Estimates, from a fitted model

# ML-estimated volume per atom [Å³]
CeP2H2CS6: 20.2
K8ZnC2N2O3: 21.7
C6H4N3Te2O2: 13.50
Cs3Sb2Br4.95I4.05: 41.5
ScBr2: 27.5
MoNd4BrO4: 18.56
Sr2YSBr5: 31.4
ZrH4Se2O10 (P21/c): 11.99
Cl2Fe2O11Te4 (#2): 15.64
K2RbBiF6: 20.1
Rb3CeF6: 22.1
P2H10Se4N2O: 14.18
Na2Hg2Ta3O10: 13.02
H6InBr3O3: 15.45
CH2Cl6Cu4O4: 15.89
LiAsRu: 15.24
Cs2PdO3 (#12): 22.8
Ge3Ir2: 16.11
SiH6CBr3N3: 15.73
Ca4SbPO: 23.7
Mn13NbGe2O24 (#157): 10.76
K4CoBi2: 39.3
MnH8C4S2O6 (#15): 10.91
CsEuRhF7: 16.29